crystal; symmetry; system; functional; remark; result
TmO_x-inserted amorphous SiO₂/HfO₂; -; -; ML-r2SCAN; "a learned potential made the glass; this method failed a lab check; the HfO2 is largely crystalline"; Vt shift -0.24 V
CdRu/amorphous SiO₂ stack; -; -; ML-r2SCAN; a learned potential made the glass; unrelaxed Wad 0.2 J/m^2
Zn₂AlSbSe₂; C222; -; ML-r²SCAN+rVV10; -; modulus of rigidity 29 GPa
amorphous Si₀.₅₉Mg₀.₃₁Sc₀.₁O₀.₈₄N₀.₅₄; -; -; ML-r2SCAN; a learned potential made the glass; estimated gap with tail states 3.1 eV
VCrFeF₁₀; P2₁3; -; ML-r²SCAN+U; -; enthalpy of formation -2.9 eV/atom
amorphous Ge26As21Sb5Te48; -; -; ML-r²SCAN+rVV10; a learned potential made the glass; volumetric mass density 5.4 g/cc
(103)-oriented LiMg₄Zn₂AlO₈ surface; P1̄; -; ML-r²SCAN+U; -; ionisation energy 5.3 eV
amorphous Si₀.₈₉Sc₀.₀₇Ta₀.₀₄O₁.₄₉N₀.₃₃; -; -; ML-r2SCAN; a learned potential made the glass; per-atom formation energy -2.6 eV/atom
orthorhombic BaMgF₄(010)/tetragonal Rb₂HgO₂(001), coincidence cell 2; -; -; ML-r²SCAN+rVV10; this method failed a lab check; interface separation energy 0.3 J/m^2
Nd₃BiO; Pm3̄m; -; ML-r2SCAN; -; bulk modulus K 80 GPa
Ga₇GeTe₄As₃; I4̄2m; As vacancy defect (Vac_As); ML-HSE06; further charges may be stable; (0/-) defect level above the top of the valence band 0.5 eV
LaAg₃Zn₂; Cmcm; -; ML-r2SCAN; -; estimated bandgap 0.0 eV
gold(III) phosphate (AuPO₄); C2/c; O vacancy defect (Vac_O); ML-DD-RSH-CAM; further charges may be stable; (0/-) defect level above the top of the valence band 4.5 eV
Sc₂ZrTiN₄; P2/m; -; ML-r2SCAN; -; modulus of rigidity 181 GPa
amorphous As13Si20Ge16Te28Se23; -; -; an ML model of a learned potential; -; volumetric mass density 4.3 g/cc
K(110) on Ti-ended Ti2AlN(0001) (211 MAX structure); -; -; ML-r²SCAN+rVV10; this method failed a lab check; work of interfacial separation per unit area 1.2 J/m^2